ML estimates for known or invented materials (not simulated directly)

| compound | space group | method | Young's modulus [GPa] |
|---|---|---|---|
| ordered Ba0.5Ca1.5SnIr2 | C2/c | ML-DFT (r2SCAN) | 87 |
| Nb3Mo13 | Pm-3m | ML-DFT-PBEsol | 297 |
| Sc2Zn | Pnma | ML-DFT (r2SCAN) | 102 |
| Hf4Al4Cr14Ir | F-43m | ML-DFT (r2SCAN) | 189 |
| ScIr3O | P4/mmm | ML-DFT-PBEsol | 329 |
| BaMgFe2O6 | P4/mmm | ML-r2SCAN+U | 239 |
| Sr3HfP2WSe4 | I-4m2 | ML-r2SCAN+rVV10 | 84 |
| Lu6Co2In | Immm | ML-DFT (r2SCAN) | 90 |
| Rh3Pd7Si2 | R-3m | ML-DFT (r2SCAN) | 161 |
| ordered K1.5Li0.5S | Ibam | ML-DFT (r2SCAN) | 30.2 |
| EuCaU2O8 | R-3m | ML-DFT (r2SCAN) | 168 |
| Sr2Au6PdSi | R-3m | ML-DFT (r2SCAN) | 57 |
| AlTi4Rh5 | P4/mmm | ML-DFT (r2SCAN) | 143 |
| Sc2AuIn3 | P-4m2 | ML-DFT (r2SCAN) | 94 |
| Ni2AuZn | P4/mbm | ML-DFT (r2SCAN) | 161 |
| BaGaO3 | Pm-3m | ML-DFT (r2SCAN) | 145 |
| Rb3Fe2(PO4)3 | Cmc2_1 | ML-DFT (r2SCAN) | 56 |
| Zr3PdC | Cmcm | ML-DFT (r2SCAN) | 176 |
| Ca4Zr2TaS9 | P321 | ML-DFT (r2SCAN) | 85 |
| SmAuSc | F-43m | ML-DFT (r2SCAN) | 57 |
| Zr2Au9Sb | P4/mmm | ML-DFT (r2SCAN) | 64 |
| Ti8Pt2C7 | P4/mmm | ML-DFT (r2SCAN) | 351 |
| LiRhVO4 | Cmcm | ML-DFT (r2SCAN) | 141 |
| YNi4Sc | P-6m2 | ML-DFT (r2SCAN) | 148 |